Surrogate-model predictions

formula & functional & remark & work of separation [J/m²] \\
\hline
P4mm BaTiO3(100) on P4/nmm LaOF(100) & ML-estimated r2SCAN+rVV10 & - & 2 \\
TaS3 (10-2) (P21/m) grown on CuS (0001) (P63/mmc) & ML-estimated r2SCAN+rVV10 & - & 0.5 \\
I41/amd WB(001) on Cmc21 K2Se3(110) & ML-estimated r2SCAN+rVV10 & this method failed a lab check: work of separation & 1 \\
V8N (110) (P42/mnm) grown on LiTl (100) (Pm-3m) & ML-estimated r2SCAN+rVV10 & - & 2.6 \\